1. HfMn6Sn6 (P6/mmm): ML-DFT (r2SCAN) ratio of bulk modulus to shear modulus 1.30